Estimated by a model fitted to DFT

{"formula": "rhombohedral Ba2NF(0001) deposited on tetragonal Th2N2Te(101)", "xc": "surrogate r2SCAN+rVV10", "work of separation [J/m²]": 0.8}
{"formula": "tetragonal NbTe4(100) deposited on hexagonal Nb3S4(10-10)", "xc": "surrogate r2SCAN+rVV10", "work of separation [J/m²]": 1.1}
{"formula": "hexagonal Hf5Si3(0001) deposited on rhombohedral Bi2Te3(0001)", "xc": "surrogate r2SCAN+rVV10", "remark": "this method failed a lab check: work of separation", "work of separation [J/m²]": 2.3}
{"formula": "cubic LuMg(110) deposited on tetragonal Sn(101)", "xc": "surrogate r2SCAN+rVV10", "work of separation [J/m²]": 2.1}
{"formula": "rock-salt PaAs(100) deposited on tetragonal Sr3Ti2O7(001)", "xc": "surrogate r2SCAN+rVV10", "remark": "this method failed a lab check: work of separation", "work of separation [J/m²]": 2.1}
{"formula": "hexagonal Mo2GaC(0001) deposited on cubic LaPd3(111)", "xc": "surrogate r2SCAN+rVV10", "work of separation [J/m²]": 3.7}
{"formula": "α-W(100) deposited on fluorite-type NiSi2(110)", "xc": "surrogate r2SCAN+rVV10", "work of separation [J/m²]": 4.4}
{"formula": "F-43m ScNiBi(110) on F-43m ScNiSb(110)", "xc": "surrogate r2SCAN+rVV10", "work of separation [J/m²]": 3.2}
{"formula": "Fm-3m NaCl(100) on Pn-3m Ag2O(110)", "xc": "surrogate r2SCAN+rVV10", "work of separation [J/m²]": 0.7}
{"formula": "Fm-3m NdSe(100) on Cmcm LaRh(010)", "xc": "surrogate r2SCAN+rVV10", "work of separation [J/m²]": 1}
{"formula": "hexagonal CuS(0001) deposited on antifluorite Na2O(111)", "xc": "surrogate r2SCAN+rVV10", "remark": "this method failed a lab check: work of separation", "work of separation [J/m²]": 1}
{"formula": "hexagonal Ta5N6(0001) deposited on hexagonal BeO(10-10)", "xc": "surrogate r2SCAN+rVV10", "remark": "this method failed a lab check: work of separation", "work of separation [J/m²]": 2}
{"formula": "Fm-3m PtIn2(110) on P-3m1 SnS2(0001)", "xc": "surrogate r2SCAN+rVV10", "remark": "this method failed a lab check: work of separation", "work of separation [J/m²]": 0.6}
{"formula": "cubic ZrB12(111) deposited on orthorhombic ZrSi(010)", "xc": "surrogate r2SCAN+rVV10", "work of separation [J/m²]": 3.7}
{"formula": "hexagonal YCuO2(11-22) deposited on cubic ScNiBi(100)", "xc": "surrogate r2SCAN+rVV10", "work of separation [J/m²]": 1.5}
{"formula": "cubic ScAl3(100) deposited on tetragonal SrNb4O6(001)", "xc": "surrogate r2SCAN+rVV10", "work of separation [J/m²]": 2}